These calculated values have been blurred a little, so none is exact.

For reference, the approximate HSE binding energy (positive if they attract) (B_Si(0) + Mg_Si(+1) → B_Si–Mg_Si(+1)) for Mg at the Si position complexed with B at the Si position (MgSi–BSi) in 4H-SiC (remark: B_Si–Mg_Si can rearrange into a lower defect) is 0.35 eV.
Approximate r2SCAN+rVV10 with HSE06 band edges hole barrier from the lower sheet into the upper for SnS on GeS (remark: this method failed a lab check: barrier for holes): about -0.56 eV.
Approximate HSE06 with spin–orbit coupling | the junction between GaSb and InGaSb (In fraction 0.1875), coherently strained to (001)-oriented GaSb | hole barrier from the first layer into the second | about 0.0 eV
Using approximate HSE, we find that the binding energy (positive if they attract) (between neutral defects) for interstitial H complexed with interstitial H ($\mathrm{H_{i}}$–$\mathrm{H_{i}}$) in monoclinic HfO$_{2}$ is about 3.89 eV.
For migration of the $\mathrm{Ga_{Si}}$–$\mathrm{V_{Si}}$ pair in 4H-SiC (charge state -2, unpaired electrons: 3) (remark: The lowest form has the vacancy as far from the guest as the definition allows, so they may repel, and be kept together only by the definition; At the lowest form or the saddle a carrier is only weakly bound, and spreads over much of the supercell; If the spin changes on the way, to 1 unpaired electrons, the barrier in r2SCAN could be as low as 3.64 eV; If the spin changes on the way, to 1 unpaired electrons, the barrier in HSE06 could be as low as 3.52 eV), the migration barrier (within the (0 0 1) plane) at the approximate HSE level of theory is 3.63 eV.
For scandium in nickel at 850 K, the segregation energy at the deepest site at the approximate r²SCAN level of theory is about -1.13 eV.
Estimated binding energy (positive if they attract) (N_O(+4) + F_i(0) → N_O–F_i(+4)) for N on O's site next to interstitial F in monoclinic ZrO2 (P21/c) (remark: N_O–F_i(+4) can rearrange into a lower defect; the host may rearrange around N_O–F_i(+4); N_O–F_i can rearrange into a lower defect; the host may rearrange around F_i(0); F_i can rearrange into a lower defect) (approximate r²SCAN): 2.1 eV.
